A fitted model's guesses for possibly hypothetical materials (not simulated directly)

tetragonal lead metagermanate (space group I4/m, no. 87), (310) surface plane; ML-r2SCAN; estimated band gap at the surface: 2.4 eV
rhombohedral I₃LaO₉ (space group R-3, no. 148); ML-r²SCAN + SOC; r²SCAN energy gap with spin-orbit interaction: 4.1 eV